Calculated results with some random noise added

When F at an interstitial site adjacent to F at an interstitial site in wurtzite GaN is calculated with approximate HSE06 (remark: the host may rearrange around F_i–F_i(+2); a lower state of F_i–F_i(+2) may be missing; the host may rearrange around F_i–F_i(+1)), the ε(+2/+1) − Ev is 1.09 eV. We ran approximate HSE06 on S on O's site next to Sn on Hf's site in monoclinic HfO2 (P21/c) (remark: a level of S_O–Sn_Hf may be missing) and found that its binding energy (energy released on pairing) for neutral pair from neutral constituents is 0.95 eV. We ran approximate HSE06 on Al substituting for Si adjacent to vanadium substituting for Si in 4H-SiC and found that its ε(0/-1) − Ev is 1.51 eV.